La3YSiSbS2 (space group P2)
functional: ML-r²SCAN+rVV10
calculated density: 5.43 g/cm^3

BaCaHgS3 (space group Pnma)
functional: ML-HSE06
calculated density: 5.03 g/cm^3

YPt3 (space group Pm-3m)
functional: ML-r²SCAN
calculated density: 16.3 g/cm^3

Al2In6GaP9 (space group Fmmm)
functional: ML-r²SCAN
calculated density: 4.29 g/cm^3

HfZrRh2 (space group Cm)
functional: ML-r²SCAN
calculated density: 11.1 g/cm^3

IrPd4In5 (space group Cmmm)
functional: ML-r²SCAN
calculated density: 11.5 g/cm^3

Li3Rh4Ga (space group P4/mmm)
functional: ML-r²SCAN
calculated density: 8.36 g/cm^3

Sc4In3Pd (space group P4/mmm)
functional: ML-r²SCAN
calculated density: 6.20 g/cm^3

Ta2Mg4ZnSn (space group P4/mmm)
functional: ML-r²SCAN+rVV10
calculated density: 7.27 g/cm^3

Ra2MnWO6 (space group Fm-3m)
functional: ML-r²SCAN
calculated density: 9.1 g/cm^3

Cs3Cr3Cu3HgO16 (space group P-1)
functional: ML-r²SCAN+U
calculated density: 4.41 g/cm^3

Al8SbAs7 (space group F-43m)
functional: ML-HSE06
calculated density: 3.79 g/cm^3

Be4SeO7 (space group P63mc)
functional: ML-r²SCAN
calculated density: 3.83 g/cm^3

MgIn5S7 (space group P21/m)
functional: ML-r²SCAN+U
calculated density: 4.57 g/cm^3

Pr3AsS3 (space group R3c)
functional: ML-r²SCAN
calculated density: 5.87 g/cm^3

C6H14Bi2I8Te2O4S2 (space group P21)
functional: ML-r²SCAN+rVV10
calculated density: 4.18 g/cm^3

MoTc2Ga (space group Fm-3m)
functional: ML-r²SCAN
calculated density: 10.4 g/cm^3

Se13H15FO7 (space group P1)
functional: ML-r²SCAN+rVV10
calculated density: 3.32 g/cm^3

HfMnTe8Rh4 (space group Cmcm)
functional: ML-r²SCAN+rVV10
calculated density: 8.19 g/cm^3

BiCu9Be5Si5S20 (space group I-4)
functional: ML-r²SCAN+rVV10
calculated density: 3.91 g/cm^3

MgPdTe (space group F-43m)
functional: ML-r²SCAN
calculated density: 6.66 g/cm^3

Ni5Rh3 (space group Im-3m)
functional: ML-r²SCAN
calculated density: 10.4 g/cm^3

K2MgCd2Te4 (space group Pnma)
functional: ML-r²SCAN+rVV10
calculated density: 4.50 g/cm^3

MgNiIrGa (space group F-43m)
functional: ML-r²SCAN
calculated density: 10.8 g/cm^3